Estimated by a model fitted to DFT

Pnma ZrGe(010) on Fm-3m HoTe(100) | ML-r2SCAN+rVV10 | work of separation: 1.5 J/m²
Immm Na2PtO2(011) on Pnma CaTiO3(100) | ML-r2SCAN+rVV10 | work of separation: 1 J/m²
film of hexagonal La(0001) on tetragonal SnO(001) | ML-r2SCAN+rVV10 (remark: this method failed a lab check: work of separation) | work of separation: 0.9 J/m²
film of cubic LiZn(100) on fcc Pt(111) | ML-r2SCAN+rVV10 | work of separation: 3.5 J/m²
film of hexagonal Nb5N6(0001) on tetragonal Ta3B2(111) | ML-r2SCAN+rVV10 | work of separation: 3.4 J/m²
film of WC-type ZrTe(10-10) on cubic Si(110) | ML-r2SCAN+rVV10 (remark: this method failed a lab check: work of separation) | work of separation: 0.9 J/m²
I-4 Zr3Te(100) on P4/nmm CaHBr(001) | ML-r2SCAN+rVV10 (remark: this method failed a lab check: work of separation) | work of separation: 0.5 J/m²
film of cubic BP(110) on trigonal Si3N4(10-10) | ML-r2SCAN+rVV10 | work of separation: 3.2 J/m²
Pm-3m Ni3Ge(100) on P63/mmc Cr2AlC(0001) | ML-r2SCAN+rVV10 | work of separation: 5.8 J/m²
P4/nmm LaOBr(001) on P63/mmc InGaO3(11-20) | ML-r2SCAN+rVV10 | work of separation: 0.5 J/m²
TiAl(101)/Al-terminated Ti2AlC(0001) interface | ML-r2SCAN+rVV10 (remark: this method has passed no lab check, and failed one on pairs that react) | work of separation: 3.1 J/m²
C2/m CuAl(001) on P6222 NbSi2(10-10) | ML-r2SCAN+rVV10 | work of separation: 3.2 J/m²